Machine-learning estimates, not calculations

Q: What does ML-estimated r2SCAN+rVV10 give for Cr(110) on Y-ended YB2(0001) (aluminium diboride structure) (remark: this method has passed no lab check, and failed one on pairs that react)?
A: The interfacial work of separation is 3.05 J m-2.

Task: estimate the ML-estimated r2SCAN+rVV10 result for Ni₃Sn₄(201̄) [C2/m]/TlBiTe₂(0001) [R3̄m] (remark: this method failed a lab check: work of separation).
Answer: interfacial work of separation 0.74 J m-2

Q: What does ML-estimated r2SCAN+rVV10 give for CuGaS₂(110) [I4̄2d]/InAs(110) [F4̄3m]?
A: The interfacial work of separation is 0.5 J m-2.

Q: What does ML-estimated r2SCAN+rVV10 give for YbIn(100) [Pm3̄m]/Zr₂Ni(110) [I4/mcm]?
A: The interfacial work of separation is 2.94 J m-2.

Q: What does ML-estimated r2SCAN+rVV10 give for In(001) [I4/mmm]/MoC(112̄0) [P6̄m2]?
A: The interfacial work of separation is 2.27 J m-2.

Q: What does ML-estimated r2SCAN+rVV10 give for I41/amd TbAsO4(100) on F-43m YPtSb(110)?
A: The interfacial work of separation is 1.41 J m-2.

Q: What does ML-estimated r2SCAN+rVV10 give for NiGe(001) [Pnma]/Tc(0001) [P6₃/mmc]?
A: The interfacial work of separation is 3.34 J m-2.

Task: estimate the ML-estimated r2SCAN+rVV10 result for RhTe(101̄0) [P6₃/mmc]/AgBr(100) [Fm3̄m] (remark: this method failed a lab check: work of separation).
Answer: interfacial work of separation 0.4 J m-2

Task: estimate the ML-estimated r2SCAN+rVV10 result for VN(001) with an Y(0001) overlayer (remark: this method has passed no lab check, and failed one on pairs that react).
Answer: interfacial work of separation 2.4 J m-2

Q: What does ML-estimated r2SCAN+rVV10 give for PtSb(101̄0) [P6₃/mmc]/LaScO₃(100) [Pnma] (remark: this method failed a lab check: work of separation)?
A: The interfacial work of separation is 0.73 J m-2.

Task: estimate the ML-estimated r2SCAN+rVV10 result for MgH₂(101) [P4₂/mnm]/MgMoO₄(110) [C2/m].
Answer: interfacial work of separation 0.74 J m-2

Q: What does ML-estimated r2SCAN+rVV10 give for WSi₂(001) [I4/mmm]/Cu(111) [Fm3̄m]?
A: The interfacial work of separation is 3.36 J m-2.

Task: estimate the ML-estimated r2SCAN+rVV10 result for Y₂BiO₂(001) [I4/mmm]/SrMnO₃(100) [Pm3̄m] (remark: this method failed a lab check: work of separation).
Answer: interfacial work of separation 4.29 J m-2

Q: What does ML-estimated r2SCAN+rVV10 give for InNbO₄(110) [P2/c]/BeSe(110) [F4̄3m]?
A: The interfacial work of separation is 1.55 J m-2.

Task: estimate the ML-estimated r2SCAN+rVV10 result for BaGeO₃(001) [P2₁2₁2₁]/BaSb₂O₆(112̄0) [P3̄1m].
Answer: interfacial work of separation 1.04 J m-2

Q: What does ML-estimated r2SCAN+rVV10 give for Os(101̄1) [P6₃/mmc]/NbAu₂(101̄1) [P6/mmm]?
A: The interfacial work of separation is 4.86 J m-2.

Q: What does ML-estimated r2SCAN+rVV10 give for GaGeTe(0001) [R3̄m]/CaO(100) [Fm3̄m]?
A: The interfacial work of separation is 0.33 J m-2.

Q: What does ML-estimated r2SCAN+rVV10 give for PtIn₂(110) [Fm3̄m]/Nb₃Pt(110) [Pm3̄n]?
A: The interfacial work of separation is 3.2 J m-2.

Task: estimate the ML-estimated r2SCAN+rVV10 result for ThTe(110) [Pm3̄m]/AlP(110) [F4̄3m] (remark: this method failed a lab check: work of separation).
Answer: interfacial work of separation 1.46 J m-2

Q: What does ML-estimated r2SCAN+rVV10 give for P63/mmc La(0001) on Pm-3m ZrRh3(111)?
A: The interfacial work of separation is 3.64 J m-2.

Task: estimate the ML-estimated r2SCAN+rVV10 result for HfMo₂(100) [Fd3̄m]/Si₃Ge(112) [P4̄m2] [diamond structure (110)] (remark: this method failed a lab check: work of separation).
Answer: interfacial work of separation 4.58 J m-2

Task: estimate the ML-estimated r2SCAN+rVV10 result for Pmn21 WTe2(001) on Pnnm Zr2Se(010).
Answer: interfacial work of separation 1.41 J m-2

Task: estimate the ML-estimated r2SCAN+rVV10 result for MnGa(001) [P4/mmm]/ZnAl₂O₄(110) [Fd3̄m] (remark: this method failed a lab check: work of separation).
Answer: interfacial work of separation 2.07 J m-2

Q: What does ML-estimated r2SCAN+rVV10 give for CoSi₂(110) [Fm3̄m]/CrO₂(100) [P4₂/mnm]?
A: The interfacial work of separation is 2.66 J m-2.